# Approximate values from a learned model for materials that may not exist (not first-principles results)

ML-HSE06 + SOC gives In0.875Ga0.125As/GaAs0.875Sb0.125 on InP(001) (remark: this method failed a lab check) a ΔE_v (first layer relative to the second layer) of -0.14 eV.

ML-r2SCAN with HSE06 band edges gives Mg on Al's site in NaMg2AlSe4 (I-42m) (in the growth that favours it most) (remark: further charges may be stable) a defect formation energy at mid-gap of 0.35 eV.